# Surrogate-model predictions for possibly hypothetical materials (not simulated directly)

With ML-r2SCAN+rVV10 with HSE06 band edges, we obtain for Pnma NdScO3(101) on P63/mmc MoTe2(0001), fit 2 (remark: 4f levels left out) a barrier height for holes going from NdScO₃ to MoTe₂ of -1.10 eV.